## tetragonal AgGaTe2(101)/orthorhombic MgB7(001)
ML-r2SCAN+rVV10 results
remark: this method failed a lab check
work of separation: 1.6 J/m²

## SiMo2O8 in C2/c, (11-1) surface
ML-r2SCAN meta-GGA results
ionization energy: 8.9 eV

## Y2Au3Ge in Pmm2, (010) surface
ML-r2SCAN meta-GGA results
surface energy: 1.3 J/m²

## Zr3Au/SiGe(001) interface
ML-r2SCAN meta-GGA results
interface energy: -0.6 J/m²

## ScCaMg2S4 in P1
ML-r2SCAN+rVV10 results
formation energy: -1.9 eV per atom

## Sn3(AsO4)2 in Cmce
ML-r2SCAN+U and HSE06 results
static dielectric constant: 15

## YPdF5 in P-1
ML-r2SCAN meta-GGA results
bulk modulus: 30 GPa

## amorphous Ti0.77Al0.23
ML-r2SCAN meta-GGA results
remark: a learned potential made the glass
formation energy: -0.1 eV/atom

## amorphous ScHfAlOxNy (Sc:Hf:Al = 50:28:22, O:N = 82:18)
ML-r2SCAN with HSE06's shift results
remark: a learned potential made the glass; this method failed a lab check
estimated Tauc gap: 4.1 eV

## Sm on InAlP2(001)
ML-r2SCAN with HSE06 band edges results
remark: this method failed a lab check; 4f levels left out
electron barrier: 0.7 eV

## C9H9BN6O3 in P63/m
ML-r2SCAN meta-GGA results
bulk modulus: 13 GPa

## amorphous SiBaOxNy (Si:Ba = 73:27, O:N = 50:50)
ML-r2SCAN meta-GGA results
remark: a learned potential made the glass
static dielectric constant: 10

## PtCa2Sb in P21/m
ML-r2SCAN+rVV10 results
formation energy: -1.0 eV per atom

## Ti3AlC2/Si(001) interface, with segregated Bi
ML-r2SCAN meta-GGA results
interface energy: -0.1 J/m²

## IrGaFeO6 in P-31c
ML-r2SCAN+U results
remark: without LO-TO splitting
highest zone-center phonon: 714 cm⁻¹

## RuMnGe in P-1
ML-r2SCAN meta-GGA results
bulk modulus: 154 GPa

## cubic Nb3Te(110)/rhombohedral KDyS2(0001) Schottky contact
ML-r2SCAN+rVV10 with HSE06 band edges results
remark: this method failed a lab check; 4f levels left out
electron barrier: 0.9 eV

## BiAl2Sb in I-42d, vanadium on the Al site, at the defect's most favorable μ limit
ML-r2SCAN+rVV10 with HSE06 band edges results
remark: further charges may be stable
formation energy with Fermi level in mid gap: 1.7 eV

## Ni3Tm2B6 in Cmmm, (201) face
ML-r2SCAN meta-GGA results
work function: 4.1 eV

## Lu4TePt2S in R3
ML-r2SCAN+rVV10, from the Fermi surface results
mean plasma frequency: 2.2 eV

## Zn2Al2Au3 in P-1
ML-r2SCAN meta-GGA results
plasma frequency: 6.7 eV

## Co with Ti in solid solution (600 K)
ML-r2SCAN meta-GGA results
free energy of segregation to grain boundaries: -0.4 eV

## Ba3Hf2Ag3 in Cmcm
ML-r2SCAN meta-GGA results
plasma frequency: 1.9 eV

## amorphous Fe0.54B0.46
ML-r2SCAN meta-GGA results
remark: a learned potential made the glass
density: 6.7 g/cm³

## ordered Ga0.2In0.8P in Imm2
ML-HSE06 hybrid DFT results
electronic permittivity: 9

## WS2 in R3m, Mo on the W site, at the defect's most favorable μ limit
ML-r2SCAN+rVV10 with HSE06 band edges results
remark: further charges may be stable
formation energy with Fermi level in mid gap: -0.1 eV

## SnZnTa2Zr2C2 in P-3m1
ML-r2SCAN meta-GGA results
plasma frequency: 3.4 eV

## SrGd2O4 in Pnma, (001) surface, from the bulk band edges
ML-HSE06 hybrid DFT results
ionization energy: 6.2 eV

## In0.625Ga0.375As/InAs0.625P0.375 on InP(001)
ML-HSE06+SOC results
remark: this method failed a lab check
hole barrier from the first layer into the second: 0.1 eV

## amorphous Y0.51B0.49
ML-r2SCAN meta-GGA results
remark: a learned potential made the glass
density: 4.3 g/cm³

## AsPdTe in P3m1, (10-12) face
ML-BEEF-vdW, on RPBE's structures results
adsorption energy of H by BEEF-vdW: 0.2 eV

## orthorhombic NiSi(001)/tetragonal Ga2AsP(100) [zincblende (110)] Schottky contact
ML-r2SCAN+rVV10 with HSE06 band edges results
remark: this method failed a lab check
electron barrier: 1.2 eV